## melt-quenched amorphous Si30.8Al4Hf1.8O47.5N15.8
ML-r2SCAN+rVV10 results
remark: a learned potential made the glass
ρ: 2.88 g/cc

## P63/mmc AuSn(0001) on P4/nmm SnO(001)
ML-r2SCAN+rVV10 with HSE06 band edges results
remark: this method failed a lab check
electron Schottky barrier: -0.20 eV